Machine-learning estimates, not calculations

ML-HSE06 predicts that Ga on Si's site next to Zn on Si's site in α-quartz SiO2 (remark: shallow levels aren't counted) has a location of ε(-2/-3) above the valence band edge of 4.5 eV. ML-HSE06 gives rhenium substituting for zirconium beside nitrogen replacing an oxygen atom in monoclinic ZrO2 (P21/c) (remark: shallow levels aren't counted) a -2/-3 thermodynamic level (from VBM) of 5.16 eV. ML-estimated HSE06 gives the nearest-neighbour configuration of interstitial Na and a single C interstitial in zinc-blende SiGe (an ordered alloy) a binding energy of the pair in charge state 0 of 0.89 eV. estimated r2SCAN gives Br_int(-1) in SnO2 (P42/mnm) (rutile) a migration enthalpy of 0.32 eV.